Within ML-HSE06, Au4BaPt in P6/mmm is found to have an estimated Eg of 0.0 eV. The (118) surface plane of Ba2In7Pd in P-4m2 was studied in ML-r2SCAN, where its work function equals 3.5 eV. Ti5Ge3/Ge(111) was studied in ML-r2SCAN, where its interfacial energy γ equals 0.9 J/m². Within ML-HSE06, titanite-type AlCaO5Ta is found to have an electronic dielectric constant of 3.5. Within ML-r2SCAN, the (0001) surface plane of Ag2AuB3 in P-3m1 is found to have a surface energy per unit area of 0.8 J/m². Within ML-r2SCAN, the (110) surface plane of Ag2Hf13Pd5 in P4/mmm is found to have a ΔE_O* (r2SCAN) of -3.5 eV. Within ML-r²SCAN+rVV10, RbCaF3(100) on top of Co3Ge4(001) (C2/m), coincidence cell 2 (remark: this method failed a lab check) is found to have an interface separation energy of 0.7 J/m². GeNbO4 in P21 was studied in ML-r2SCAN, where its static εr equals 32.